{"compound": "glassy sodium-silicon (53 at.% Na and 47 at.% Si)", "method": "ML-DFT (r2SCAN)", "remark": "a learned potential made the glass", "ΔEf [eV/atom]": -0.1}
{"compound": "glassy La-Ti-O (cation ratio La:Ti = 72:28)", "method": "ML-r²SCAN+rVV10", "remark": "a learned potential made the glass", "ΔEf [eV/atom]": -3.7}
{"compound": "glassy germanium-arsenic-antimony-tellurium (20 at.% Ge, 34 at.% As, 31 at.% Sb and 15 at.% Te)", "method": "ML-r²SCAN+rVV10", "remark": "a learned potential made the glass", "ΔEf [eV/atom]": 0.1}
{"compound": "glassy titanium-tellurium-selenium (41 at.% Ti, 32 at.% Te and 27 at.% Se)", "method": "ML-r²SCAN+rVV10", "remark": "a learned potential made the glass", "ΔEf [eV/atom]": -0.7}
{"compound": "glassy Mg-Sn-Ga-O (cation ratio Mg:Sn:Ga = 43:42:15)", "method": "ML-r²SCAN+rVV10", "remark": "a learned potential made the glass", "ΔEf [eV/atom]": -2.2}
{"compound": "glassy La/Na/Ca-doped SiO2 (12 cation % La, 8 cation % Na and 4 cation % Ca)", "method": "ML-r²SCAN+rVV10", "remark": "a learned potential made the glass", "ΔEf [eV/atom]": -3.1}
{"compound": "amorphous Sb57Ge29Bi14 oxide", "method": "ML-r²SCAN+rVV10", "remark": "a learned potential made the glass", "ΔEf [eV/atom]": -1.5}
{"compound": "glassy Ge-Zr-Al-O (cation ratio Ge:Zr:Al = 49:38:13)", "method": "ML-r²SCAN+rVV10", "remark": "a learned potential made the glass", "ΔEf [eV/atom]": -2.6}